A machine-learned model estimated all of the following values to approximate the stated functional; they are not calculations or measurements. Some random noise has been added.

The ML-HSE06 functional places the pair stabilization energy (energy saved by combining two neutral defects into a neutral complex) for substitutional Cl and Pt occupying one Si site in adjacent positions in the silicon lattice at 2.2 eV.
With ML-HSE06, the association energy (energy released on pairing, with all species neutral) for one Ni atom in place of a host Si atom with substitutional Ca as its nearest neighbour in Si is about 1.6 eV.
ML-HSE06 | Cu occupying one Si site and one Ta atom in place of a host Si atom on neighbouring sites in SiGe, ordered as zinc blende (the real alloy is random) | pair binding energy (neutral charge states, negative if unbound) | about 1.4 eV
If ML-HSE06 is used for silicon with Ag on a host lattice site sitting right next to a substitutional Bi atom, the resulting neutral-state binding energy is 1.4 eV.
The entry for SiGe, ordered as zinc blende (the real alloy is random) with one Ca atom in place of a host Si atom sitting right next to the B_Si substitutional defect records the ML-HSE06 binding energy (energy released when two neutral defects form a neutral pair) as 0.44 eV.
Checked the ML-HSE06 incremental binding energy (separate cluster and interstitial minus the combined complex, all neutral) for silicon containing an interstitial vanadium atom attached to a vacancy with four Mg on neighbouring lattice sites and got 2.7 eV.
ML-HSE06 puts the defect-pair binding energy (all species neutral, positive for attraction) for the Li_Ge substitutional defect in the first coordination shell of an interstitial B atom in germanium at 4.4 eV.
Question: For a single Hf interstitial held at the dopant-decorated vacancy As3V in germanium, what is the capture energy (drop in energy on adding one neutral interstitial to the neutral cluster) in ML-HSE06? Answer: 2.4 eV.
System: a complex of the Zn_Ge substitutional defect and Ru occupying one Si site at nearest-neighbour separation in SiGe; functional: ML-HSE06; pairing energy (isolated neutral defects minus neutral pair, positive if bound): about 0.1 eV.
The value we adopt for the ML-HSE06 pair stabilization energy (energy saved by combining two neutral defects into a neutral complex) of one O atom in an interstitial position directly beside the Cd-on-Si substitution in Si (Fd-3m) is about 0.6 eV.
ML-HSE06 total cluster binding energy for a single CGa3V defect in Si (Fd-3m) (remark: all defects neutral): 4.21 eV.
The short answer is that the ML-HSE06 total complex binding energy (summed formation energies of the neutral constituents minus that of the neutral cluster) for a vacant site bordered by one Ga and two In in substitutional positions in silicon is 4.76 eV.
Question: For a vacancy with two In and two Sn on neighbouring lattice sites in Si, what is the total association energy (energy released when the vacancy and all dopants come together, all species neutral) in ML-HSE06? Answer: 5.0 eV.
ML-HSE06 | the Cr_i defect and substitutional N in adjacent positions in the Si lattice | neutral binding energy (referenced to the two isolated neutral defects, positive if pairing is favoured) | 1.9 eV
Using ML-HSE06, we find that the defect-defect binding energy for the 1NN complex of a single H atom replacing Si with Re substituting for Si in SiGe, ordered as zinc blende (the real alloy is random) (remark: all defects neutral) is 0.83 eV.
In the case of the first-neighbour pair formed by a single Fe atom replacing Si and a single Cl interstitial in silicon (remark: all defects neutral), the defect-pair binding energy from ML-HSE06 is 1.41 eV.
Next is interstitial N bound to the dopant-decorated vacancy Sb2V in germanium, where ML-HSE06 puts the sequential binding energy (energy with which the preformed neutral cluster holds one further neutral interstitial) at 2.09 eV.
